Approximate values: calculated results with some random noise added.

Estimated minimum energy found with respect to the nearest pair for charge -3 and defect–defect distance 4.22 Å for the C–La complex (CO–LaHf) in ferroelectric orthorhombic hafnium dioxide (approximate r²SCAN): about -0.41 eV.
In this work, the electron injection barrier shift for P for Ge in plane 3 (site 1, with 4 Ge as neighbours) at a contact of amorphous Ti0.50Ge0.50 on Ge, sample 2 at the approximate HSE06 + SOC level is -0.44 eV.
The value we adopt for the approximate r²SCAN (+/0) donor level above the valence band of the C–vacancy complex (CAs–VAs) in zinc-blende boron monoarsenide (remark: C_As–v_As(0) can rearrange into a lower defect; at or just beyond a band edge in HSE06) is -0.50 eV.
Question: For the Sn–vacancy complex (SnIn–VIn) in indium gallium zinc oxide (P2/m, an ordered alloy), what is the (−/2−) double acceptor level above the valence band in approximate HSE? Answer: 1.1 eV.
For As substituting for Ge or Si at the interface between Si$_{0.5}$Ge$_{0.5}$ and the Ge(001) substrate (1.55×10¹⁴ per cm²) (remark: the alloy is an ordered stand-in), the approximate r²SCAN dopant energy at the interface relative to that in bulk Si$_{0.5}$Ge$_{0.5}$ is 0.07 eV.
The predicted electron injection barrier shift for Ga substituting for Si in atomic plane 5 of the interface between amorphous Ti$_{0.33}$(Si,Ge)0.67 and Si$_{0.5}$Ge$_{0.5}$ (site 1, coordinated by 1 Ge and 3 Si, sample 4), using approximate r²SCAN (VASP, unrelaxed, k points: 4), is 0.9 eV.
For the lead telluride (110)/InGaP$_{2}$(112) [zincblende (110)] heterojunction, approximate r²SCAN+rVV10 with HSE06 band edges gives the valence band offset E$_{v}$(film) − E$_{v}$(substrate) as -0.2 eV.
Estimated pair binding energy (> 0 is attractive) for neutral pair from neutral constituents for the F–F complex (F$_{\mathrm{O}}$–F$_{\mathrm{i}}$) in monoclinic zirconium oxide (P2$_{1}$/c) (remark: F_O–F_i can rearrange into a lower defect; the host may rearrange around F_i(0); F_i can rearrange into a lower defect) (approximate HSE): about 5.07 eV.
The three-dimensional diffusion barrier (upper limit) that approximate r²SCAN assigns to F$_{\mathrm{i}}$ migration in ordered crystalline indium gallium zinc oxide (P2/m, 1- charge state) is 3.1 eV.
